Machine-learning estimates, not calculations

compound & method & remark & W$_{sep}$ [J m⁻²] \\
\hline
NaCl-type ThP (100)/orthorhombic SrBi$_{2}$Ta$_{2}$O$_{9}$ (100) junction & estimated r2SCAN+rVV10 & this method failed a lab check: work of separation & 2.33 \\
D03 Fe$_{3}$Si (110)/orthorhombic MoO$_{3}$ (100) junction & estimated r2SCAN+rVV10 & this method failed a lab check: work of separation & 2.25 \\
orthorhombic Pd$_{3}$S (001)/trigonal Nd$_{2}$O$_{2}$S (0001) junction & estimated r2SCAN+rVV10 & this method failed a lab check: work of separation & 1.21 \\
cubic YB$_{12}$ (110)/fluorite-type PtIn$_{2}$ (110) junction & estimated r2SCAN+rVV10 & - & 2.26 \\